ML-r2SCAN+rVV10 predicts that K6ZnSe4 (space group Pmm2) has an estimated Eg of 2.05 eV.

ML-DFT (r2SCAN) gives AgNi₄Ti (space group P6/mmm) an estimated Eg of 0.00 eV.

ML-DFT-PBEsol predicts that Zn₂Pd (space group Fm-3m) has an estimated Eg of 0.00 eV.

ML-r2SCAN+rVV10 predicts that CuGe₂Sb₂ (space group R3) has an estimated Eg of 0.00 eV.

ML-r2SCAN+rVV10 predicts that BiGa₂La₅ (space group I4/mcm) has an estimated Eg of 0.00 eV.

ML-DFT (r2SCAN) gives Ba₂SiAg₂ (space group C2/c) an estimated Eg of 0.00 eV.

ML-r2SCAN+rVV10 gives MgMn2F4 (space group P42/mbc) an estimated Eg of 1.67 eV.

ML-DFT (r2SCAN) predicts that Ru₅Ta₆Ti (space group Cmmm) has an estimated Eg of 0.00 eV.

ML-r2SCAN+rVV10 gives In8Sn4Se2S4O9 (space group P21/c) an estimated Eg of 1.29 eV.

ML-DFT (r2SCAN) predicts that Co₂LuLaC₂ (space group P4/mmm) has an estimated Eg of 0.00 eV.

ML-r2SCAN+rVV10 predicts that BiSF (space group Pnma) has an estimated Eg of 2.22 eV.

ML-DFT (r2SCAN) predicts that KGaS₂ (potassium thiogallate) (space group I-42d) has an estimated Eg of 3.32 eV.

ML-DFT (r2SCAN) gives V12WAl3 (space group Pmmm) an estimated Eg of 0.00 eV.

ML-DFT (r2SCAN) predicts that NaSrBO3 (space group P21/c) has an estimated Eg of 4.51 eV.

ML-DFT-PBEsol gives Zr3Hf2N4 (space group P63/mmc) an estimated Eg of 0.00 eV.

ML-DFT (r2SCAN) gives Cu₈HfSc₃ (space group P4/mmm) an estimated Eg of 0.00 eV.